Co2CuGe in I4/mmm
functional: ML-r²SCAN
reflectance (450 nm): 48 %

WTe3 in P21/m
functional: ML-r²SCAN+rVV10
reflectance (450 nm): 44 %

Mg11Sc6Ti3 in Pmmn
functional: ML-r²SCAN
reflectance (450 nm): 60 %

LuBeAs2 in P4/nmm
functional: ML-r²SCAN
reflectance (450 nm): 40 %

MgNb3Pt6Se10 in Imma
functional: ML-r²SCAN+rVV10
reflectance (450 nm): 41 %

BaPtZn2P in I4mm
functional: ML-r²SCAN
reflectance (450 nm): 44 %

Sc3NbB4 in Pmmm
functional: ML-r²SCAN
reflectance (450 nm): 42 %

LaScMn in P4/nmm
functional: ML-r²SCAN
reflectance (450 nm): 52 %

SeNi4Sn12 in Im-3
functional: ML-r²SCAN
reflectance (450 nm): 65 %

CrCuGa2 in P4/mmm
functional: ML-r²SCAN
reflectance (450 nm): 55 %

NdTiGe in P4/nmm
functional: ML-r²SCAN
reflectance (450 nm): 46 %

RuNbZn in P4/nmm
functional: ML-r²SCAN
reflectance (450 nm): 58 %